Estimated by a model fitted to DFT

* hexaindium heptasulfide (001) with a TiGa3 (112) overlayer: ML-estimated r2SCAN+rVV10 (remark: this method failed a lab check: work of separation) interfacial work of separation 1.03 J m-2
* niobium (100) with a rhodium (111) overlayer: ML-estimated r2SCAN+rVV10 interfacial work of separation 5.26 J m-2
* calcium sulfide (100) with a ZrW2 (100) overlayer: ML-estimated r2SCAN+rVV10 (remark: this method failed a lab check: work of separation) interfacial work of separation 1.37 J m-2
* platinum silicide (101) with a titanium diboride (0001) overlayer: ML-estimated r2SCAN+rVV10 interfacial work of separation 4.72 J m-2
* I4/m Ta4N5(100) on Im-3m Li(100): ML-estimated r2SCAN+rVV10 interfacial work of separation 2.53 J m-2
* aluminum fluoride (0001) with a TlAgTe (001) overlayer: ML-estimated r2SCAN+rVV10 interfacial work of separation 0.7 J m-2
* tantalum disilicide (0001) with a molybdenum (110) overlayer: ML-estimated r2SCAN+rVV10 interfacial work of separation 4.92 J m-2
* neodymium monotelluride (100) with an yttrium monoselenide (100) overlayer: ML-estimated r2SCAN+rVV10 interfacial work of separation 0.6 J m-2
* hafnium (10-11) with a CuMnAs (100) overlayer: ML-estimated r2SCAN+rVV10 interfacial work of separation 3.35 J m-2
* chromium sulfide bromide (001) with an indium monoselenide (0001) (P63/mmc) overlayer: ML-estimated r2SCAN+rVV10 interfacial work of separation 0.2 J m-2
* titanium aluminide (101) with a monoclinic molybdenum dioxide (100) overlayer: ML-estimated r2SCAN+rVV10 interfacial work of separation 3.16 J m-2
* Fm-3m HoTe(100) on P-6m2 ZrTe(10-10): ML-estimated r2SCAN+rVV10 interfacial work of separation 0.67 J m-2